# Learned estimates of DFT results for real and hypothetical materials

Crystal & Method & Remark & Formation energy [eV per atom] \\
\hline
Zr$_{0.56}$Ba$_{0.08}$Se$_{0.36}$ glass & ML-r2SCAN+rVV10 & a learned potential made the glass & -1.0 \\
Zr$_{0.42}$Si$_{0.11}$S$_{0.47}$ glass & ML-r2SCAN+rVV10 & a learned potential made the glass & -1.3 \\
Ga$_{0.36}$As$_{0.23}$Se$_{0.41}$ glass & ML-r2SCAN+rVV10 & a learned potential made the glass & -0.4 \\
amorphous N79La21 oxide & ML-r2SCAN+rVV10 & a learned potential made the glass & -1.7 \\
potassium silicon hafnium oxynitride glass (Si/(K+Si+Hf) = 0.33, Hf/(K+Si+Hf) = 0.05, N/(N+O) = 0.26) & ML-r2SCAN+rVV10 & a learned potential made the glass & -2.1 \\
Co$_{0.79}$Zr$_{0.09}$B$_{0.12}$ glass & ML-r2SCAN & a learned potential made the glass & 0.0 \\
Ta$_{0.7}$Al$_{0.18}$Zr$_{0.12}$O$_{2.26}$ glass & ML-r2SCAN+rVV10 & a learned potential made the glass & -3.1 \\
Nb$_{0.64}$F$_{0.36}$ glass (ρ = 1.476 g/cm³) & ML-r2SCAN+rVV10 & a learned potential made the glass & -0.8 \\
Pb$_{0.64}$Hf$_{0.23}$La$_{0.07}$W$_{0.06}$O$_{1.385}$ glass & ML-r2SCAN+rVV10 & a learned potential made the glass & -2.2 \\
amorphous In32Ga31Sn29Si8 oxide & ML-r2SCAN+rVV10 & a learned potential made the glass & -1.9 \\
amorphous Si55Co26P14Zn5 oxide & ML-r2SCAN+rVV10 & a learned potential made the glass & -2.6 \\
B$_{0.69}$Si$_{0.25}$Nb$_{0.06}$O$_{1.685}$ glass & ML-r2SCAN+rVV10 & a learned potential made the glass & -2.7 \\
Si-C-H glass (10 at.% C and 4 at.% H, balance Si, ρ = 2.381 g/cm³) & ML-r2SCAN+rVV10 & a learned potential made the glass & 0.3 \\
Ta$_{0.53}$Te$_{0.47}$O$_{2.265}$ glass & ML-r2SCAN+rVV10 & a learned potential made the glass & -2.2 \\
aluminum boron magnesium oxynitride glass (B/(Al+B+Mg) = 0.2, Mg/(Al+B+Mg) = 0.1, N/(N+O) = 0.26) & ML-r2SCAN+rVV10 & a learned potential made the glass & -2.5 \\
Ge$_{0.6}$P$_{0.23}$Se$_{0.17}$ glass & ML-r2SCAN+rVV10 & a learned potential made the glass & 0.1 \\
amorphous Te60Na17Ca13B10 oxide & ML-r2SCAN+rVV10 & a learned potential made the glass & -1.6 \\
aluminum boron oxynitride glass (B/(Al+B) = 0.27, N/(N+O) = 0.32) & ML-r2SCAN+rVV10 & a learned potential made the glass & -2.4 \\
Fe$_{0.42}$Ta$_{0.4}$Si$_{0.18}$ glass & ML-r2SCAN & a learned potential made the glass & -0.1 \\
In$_{0.14}$Ge$_{0.08}$Sb$_{0.07}$Se$_{0.71}$ glass & ML-r2SCAN+rVV10 & a learned potential made the glass & -0.2 \\
amorphous B74P22In4 & ML-r2SCAN & a learned potential made the glass & 0.0 \\
Bi$_{0.89}$B$_{0.06}$Ge$_{0.05}$O$_{1.52}$ glass & ML-r2SCAN+rVV10 & a learned potential made the glass & -1.4 \\
Al$_{0.61}$Nb$_{0.27}$Zr$_{0.12}$O$_{1.83}$ glass & ML-r2SCAN+rVV10 & a learned potential made the glass & -3.2 \\
Hf$_{0.57}$Al$_{0.35}$Zr$_{0.08}$O$_{1.825}$ glass & ML-r2SCAN+rVV10 & a learned potential made the glass & -3.6 \\
melt-quenched amorphous Te₀.₃₅Zr₀.₂₉Ga₀.₂₂Nb₀.₁₄Ox & ML-r2SCAN+rVV10 & a learned potential made the glass & -2.3 \\
Al$_{0.81}$Ti$_{0.19}$O$_{1.59}$ glass & ML-r2SCAN+rVV10 & a learned potential made the glass & -3.2 \\
P$_{0.09}$Te$_{0.26}$Se$_{0.65}$ glass & ML-r2SCAN+rVV10 & a learned potential made the glass & 0.1 \\
yttrium phosphorus oxynitride glass (P/(Y+P) = 0.39, N/(N+O) = 0.17) & ML-r2SCAN+rVV10 & a learned potential made the glass & -3.1 \\
amorphous W63P18Ge10Hf9 & ML-r2SCAN & a learned potential made the glass & 0.1 \\
Ta$_{0.66}$Zr$_{0.18}$Ga$_{0.16}$O$_{2.25}$ glass & ML-r2SCAN+rVV10 & a learned potential made the glass & -3.0 \\
Nb$_{0.68}$Hf$_{0.17}$Sc$_{0.08}$Sr$_{0.07}$O$_{2.23}$ glass & ML-r2SCAN+rVV10 & a learned potential made the glass & -3.1 \\
amorphous Zr57Hf33Lu7Si3 oxynitride with 29% N & ML-r2SCAN+rVV10 & a learned potential made the glass & -3.1 \\